Surrogate-model predictions

Crystal  Theory  Remark  Interfacial work of separation [J m⁻²]
P6/mmm YCo5(0001)/I4/mcm CuAl2(110) interface  estimated r²SCAN+rVV10  -  4.76
P42/mnm TaO2(110) on Pm-3m TiRu(100)  estimated r²SCAN+rVV10  -  3.05
Na(110)/TiO2(101) (rutile structure) interface  estimated r²SCAN+rVV10  this method failed a lab check: a work of adhesion's change between two substrates  1.2
Fm-3m Ag(100)/P42/nmc HfO2(100) interface  estimated r²SCAN+rVV10  this method failed a lab check: work of separation  0.88
R-3m BaTiF6(11-20)/P-3m1 MgI2(0001) interface  estimated r²SCAN+rVV10  -  0.17
Pnnm FeAs2(001)/R-3 CaSnF6(01-12) interface  estimated r²SCAN+rVV10  -  0.78
Al(111)/B-terminated MoB2(0001) (rhombohedral MoB2 type) interface  estimated r²SCAN+rVV10  this method has passed no lab check, and failed one on pairs that react  2.48
I4/mmm In(001)/P63/mmc Zn(0001) interface  estimated r²SCAN+rVV10  -  0.99
P63/mmc Pm(0001)/Pnma ZrGe(110) interface  estimated r²SCAN+rVV10  -  2.42
I4/mmm TaNi2(001)/Pbcn MgTe2O5(001) interface  estimated r²SCAN+rVV10  this method failed a lab check: work of separation  1.06
Fd-3m ZrW2(111)/P-3c1 Mg4Ta2O9(0001) interface  estimated r²SCAN+rVV10  this method failed a lab check: work of separation  2.5
Pbcn FeAl3Si2(001)/C2/m Ga2O3(100) interface  estimated r²SCAN+rVV10  this method failed a lab check: work of separation  1.54
Pm-3m NiAl(110)/Fm-3m Li2S(110) interface  estimated r²SCAN+rVV10  this method failed a lab check: work of separation  0.88
I4/mmm WSi2(001)/P42/mnm Bi2MgO6(100) interface  estimated r²SCAN+rVV10  this method failed a lab check: work of separation  4.15
P21/c MoO2(10-1) on Im-3m Fe(110)  estimated r²SCAN+rVV10  -  2.64
Pm-3m HoMg(100) on I4/mmm Dy2O2Te(102)  estimated r²SCAN+rVV10  this method failed a lab check: work of separation  1.84
P21/c Ca3WO6(001)/I-42d CuGaS2(101) interface  estimated r²SCAN+rVV10  -  1.24
Fm-3m TiN(100) on Fm-3m NdS(100)  estimated r²SCAN+rVV10  -  1.13
Au(111)/ScN(001) (rock salt type) interface  estimated r²SCAN+rVV10  this method failed its lab check  1.19
P6/mmm YB2(11-20)/P63/mmc V2AlC(0001) interface  estimated r²SCAN+rVV10  -  3.65
P4/mmm TaRu(110) on Im-3m Fe(110)  estimated r²SCAN+rVV10  -  4.84
Ce(111)/VB(111) (CrB type) interface  estimated r²SCAN+rVV10  this method has passed no lab check, and failed one on pairs that react  3.33
Fd-3m LiZn(111)/Pmmn Cu3Al(001) interface  estimated r²SCAN+rVV10  -  1.91
I41/amd YSi2(001)/Fm-3m Rh2P(111) interface  estimated r²SCAN+rVV10  -  2.87